* Cr3Rh7 (space group Amm2): ML-r²SCAN (remark: without LO-TO splitting) highest-frequency Γ mode without LO–TO splitting 244 cm-1
* orthorhombic Sr3Y3HfSn2N9 (space group Pmn2_1): ML-r²SCAN (remark: without LO-TO splitting) highest-frequency Γ mode without LO–TO splitting 715 cm-1